Rough figures, taken from calculations and perturbed at random.

The upper bound on the 3D migration barrier obtained with approximate r2SCAN for Ru hopping between interstitial positions in SiC (P6<sub>3</sub>mc, 4H, q=+2) is 4.3 eV.
Question: For LaOBr on WSSe, what is the electron barrier from WSSe into LaOBr in approximate r²SCAN+rVV10 with HSE06 band edges? Answer: 1.32 eV.
We report the approximate HSE06 ΔE<sub>m</sub> ([0 0 1] direction) for Ta hopping between interstitial positions in GeO<sub>2</sub> (P4<sub>2</sub>/mnm, rutile, q=+3) as about 3.04 eV.
System: the Ca<sub>Y</sub>-V<sub>O</sub> complex in C-type Y<sub>2</sub>O<sub>3</sub>; functional: approximate HSE06; pair binding energy (isolated defects minus complex) for neutral pair from neutral constituents: about 4.15 eV.
Property: highest transition state energy for dopant hopping; system: Ta migration by the vacancy mechanism in GeO2 (P42/mnm, rutile, on Ge's site, paired with a vacancy of Ge, charge -3); approximate HSE06 value: 3.5 eV.
